ML estimates for possibly hypothetical materials (not calculations)

crystal, space group, case, functional, remark, result
cubic Lu2O3, -, N_O, ML-DD-RSH-CAM, further charges may be stable, (1+/0) defect level above the top of the valence band 2.7 eV
4H-SiC with an amorphous Hf0.9Si0.1O2 overlayer, -, -, ML-r2SCAN with hybrid band edges, a learned potential made the glass; this method failed a lab check, ΔE_c (insulator relative to the semiconductor) 1.1 eV
Cd5OSe4, No. 119, -, ML-r2SCAN+rVV10, -, static dielectric constant 11
BNb4S8, No. 216, "(B_Nb + Nb_B) defect complex, charge: 0", ML-r2SCAN, -, energy cost of swapping two nearby atoms 3.6 eV